Estimates, from a fitted model

# ML-estimated longitudinal sound speed [km/s]; ML-estimated bulk modulus [gigapascals]; ML-estimated formation enthalpy [eV per atom]; ML-estimated Debye temperature θ_D [kelvin]; ML-estimated volume per atom [Å³]
Co0.98Ge0.02 = 5.7 188 -0.02 450 11.12
Zr2IrSe (P63/mmc, hexagonal) = 4.72 148 -1.2 260 19.24
Fe0.45Co0.55As2 = 6.0 138 -0.29 460 15.45
Ta2Pd = 4.42 216 -0.22 270 16.84
Mg2In0.33Ga0.11Sn0.55Bi0.01 (Fm-3m, cubic) = 4.47 44.0 -0.20 280 23.8
Ti2AlC0.7N0.3 = 8.7 150 -0.9 700 13.58